crystal & space group & functional & result \\
\hline
NbTiScO$_{6}$ & P4$_{2}$nm, tetragonal & ML-r²SCAN & estimated min. direct gap (incl. SOC) 2.76 eV \\
Mn3Ga4AsPt2O16 & C2/c & ML-r²SCAN+U & energy of the lowest non-ferromagnetic order relative to the ferromagnetic state -7 meV per magnetic atom \\